Surrogate-model predictions

| compound | functional | remark | ideal work of separation [J m⁻²] |
|---|---|---|---|
| hexagonal NbN(10-10) on top of tetragonal HgCdTe2(112) [zincblende (110)] | ML-predicted r2SCAN+rVV10 | this method failed a lab check: work of separation | 0.31 |
| orthorhombic PdGe(011) on top of orthorhombic Co2Si(100) | ML-predicted r2SCAN+rVV10 | - | 3.34 |
| orthorhombic ScAlO3(110) on top of hexagonal BN(0001) | ML-predicted r2SCAN+rVV10 | - | 0.42 |
| Fm-3m Au(111) on P42/mnm IrO2(100) | ML-predicted r2SCAN+rVV10 | - | 1.52 |
| Au(111)/In2O3(11−20) (corundum type) | ML-predicted r2SCAN+rVV10 | this method failed a lab check: a work of adhesion's change between two substrates | 0.98 |
| tetragonal PbTiO3(210) on top of tetragonal SnO(001) | ML-predicted r2SCAN+rVV10 | - | 0.56 |
| P4/mmm FePt(101) on P63/mmc Lu(10-11) | ML-predicted r2SCAN+rVV10 | - | 4 |
| Au(111)/shcherbinaite-structured V2O5(001) | ML-predicted r2SCAN+rVV10 | this method failed a lab check: a work of adhesion's change between two substrates | 0.51 |
| tetragonal Ta3B2(111) on top of hexagonal CaIn2P2(0001) | ML-predicted r2SCAN+rVV10 | this method failed a lab check: work of separation | 2.66 |
| L10 NbIr(101) on top of hexagonal Pd2Si(11-21) | ML-predicted r2SCAN+rVV10 | - | 3.88 |
| trigonal TiSe2(0001) on top of hexagonal MgB2(0001) | ML-predicted r2SCAN+rVV10 | - | 1.39 |
| P63/mmc InGaO3(10-12) on P-4m2 InGaP2(112) [zincblende (110)] | ML-predicted r2SCAN+rVV10 | - | 1.15 |